Rough figures, taken from calculations and perturbed at random

diamond cubic Si (space group Fd-3m), nearest-neighbour pair of an extra C atom between lattice sites and Pt at a site normally held by Si / approximate HSE06 (remark: Pt_Si–C_i can rearrange into a lower defect; at or just beyond a band edge in HSE06) / thermodynamic -1/-2 level above the valence band: 1.34 eV
monoclinic HfO2, Ta on Hf's site next to interstitial H / approximate HSE06 / ε(-1/-2) above the valence band maximum: 5.67 eV